Machine-learning estimates, not calculations

{"formula": "tetragonal HfH2(112) on an orthorhombic CsCuO(100) substrate", "xc": "estimated r²SCAN+rVV10", "remark": "this method failed a lab check: work of separation", "work of separation [J m-2]": 1.55}
{"formula": "cubic YB12(110) on a cubic Laves phase ZrW2(100) substrate", "xc": "estimated r²SCAN+rVV10", "work of separation [J m-2]": 5.29}